Estimates for ideal, clean interfaces

cubic GeTe (111)/OsAl<sub>2</sub> (101) junction by ML-estimated r2SCAN+rVV10 => work of separation 2.03 J m-2
P-6m2 MoC(11-20) on C2/m Pt3Si(11-1) by ML-estimated r2SCAN+rVV10 => work of separation 4.32 J m-2